Learned estimates of DFT results for known or invented materials

With ML-r2SCAN, we obtain for amorphous Zr49Ca27Ti15Al9 oxide (remark: a learned potential made the glass) a static dielectric constant of 19.2. With ML-r2SCAN, we obtain for amorphous Al39Hf34Y27 oxynitride with 50% N (remark: a learned potential made the glass) a static dielectric constant of 17.6. Calculations on Hf₀.₅₅Si₀.₄₅O₀.₇₂N₀.₈₅ glass with ML-r2SCAN (remark: a learned potential made the glass) yield a static dielectric constant of 15.7. Calculations on Al₂O₃-La₂O₃-ZrO₂ glass (molar ratio 68.2:18.7:13.1) with ML-r2SCAN (remark: a learned potential made the glass) yield a static dielectric constant of 13.0.